Surrogate-model predictions

With estimated HSE06, we obtain for the Cr_i-H_i complex in alpha-Al2O3 (remark: shallow levels aren't counted) a transition level above valence band (+4/+3) of 1.18 eV.
With ML-predicted HSE06, we obtain for a nearest-neighbor pair of a H interstitial and Te in place of one O atom in monoclinic HfO2 (space group P21/c) (remark: shallow levels aren't counted) an energy of the +3/+1 transition above the valence band top of 1.81 eV.